Predictions of a model fitted to DFT for materials that may not exist.

Ag2In2Te3S (space group C2) | ML-r²SCANh | predicted band-gap energy 1.15 eV
tetragonal Mg4Pt2InMo (space group P-4m2, #115) | ML-r2SCAN meta-GGA | predicted band-gap energy 0.00 eV
orthorhombic GeCr2Te4 (space group Pmmn, #59) | ML-r2SCAN meta-GGA | predicted band-gap energy 0.00 eV
monoclinic Co6GeO11 (space group C2/m, #12) | ML-r2SCAN meta-GGA | predicted band-gap energy 0.94 eV
rhombohedral CaHgO2 (space group R-3m, #166) | ML-r2SCAN meta-GGA | predicted band-gap energy 2.90 eV
Hf2Sc2C3Te2 (space group P-3m1) | ML-r²SCAN+rVV10 | predicted band-gap energy 0.00 eV
tetragonal BaRh2Ge2 (space group I4/mmm, #139) | ML-r2SCAN meta-GGA | predicted band-gap energy 0.00 eV
TaVO4 (space group Cmmm) | ML-r2SCAN meta-GGA | predicted band-gap energy 0.34 eV
monoclinic Gd2H2ClBr3 (space group Cm, #8) | ML-r²SCAN+rVV10 | predicted band-gap energy 3.21 eV
HgIn2Bi (space group P4/mmm) | ML-r²SCAN+rVV10 | predicted band-gap energy 0.00 eV
triclinic barium dimolybdate (space group P1, #1) | ML-r2SCAN meta-GGA | predicted band-gap energy 2.77 eV
tetragonal Y4SiS3 (space group I4/mmm, #139) | ML-r2SCAN meta-GGA | predicted band-gap energy 0.00 eV